Surrogate-model predictions

Formula; Theory; Remark; Interfacial work of separation [J/m^2]
PbTi3O7(001)/BaO2H2(001) interface; ML-estimated r2SCAN+rVV10; -; 1.58
Pbcn Mo2C(101) on P63/mmc Zn(0001); ML-estimated r2SCAN+rVV10; -; 2.97
Ag3Sn(100)/Cs2PtCl6(111) interface; ML-estimated r2SCAN+rVV10; this method failed a lab check: work of separation; 0.41
FePt(001)/tetragonal BaTiO3(110) interface; ML-estimated r2SCAN+rVV10; this method failed a lab check: work of separation; 1.48
TiB2(0001)/NiSi(001) interface; ML-estimated r2SCAN+rVV10; -; 4.49
Fm-3m KBr(110) on Pmn21 AgCd2GaS4(100); ML-estimated r2SCAN+rVV10; -; 0.37
Cu2CdGeS4(010)/Cu2HgSiS4(010) interface; ML-estimated r2SCAN+rVV10; -; 0.78
Cu(111)/MnAs(10-11) interface; ML-estimated r2SCAN+rVV10; -; 2.19
CuAu3(110)/TiAl(101) interface; ML-estimated r2SCAN+rVV10; -; 3.23
R-3 SbI3(0001) on P-3m1 CaCd2P2(0001); ML-estimated r2SCAN+rVV10; -; 0.44
Pm-3m FeCo(110) on I4/mcm Nb5Si3(100); ML-estimated r2SCAN+rVV10; -; 4.11
Ir2P(100)/TiN(100) interface; ML-estimated r2SCAN+rVV10; -; 3.26
LiF(100)/RbO(001) interface; ML-estimated r2SCAN+rVV10; -; 0.19
CuPd(110) on NbO(110) (niobium monoxide structure); ML-estimated r2SCAN+rVV10; this method has passed no lab check, and failed one on pairs that react; 3.09
Ru(0001) on Pb-ended PbTiO3(100) (tetragonal perovskite structure); ML-estimated r2SCAN+rVV10; this method failed a lab check: a work of adhesion's change between two substrates; 1.13
Tc(10-10)/NbAs2(20-1) interface; ML-estimated r2SCAN+rVV10; -; 3.56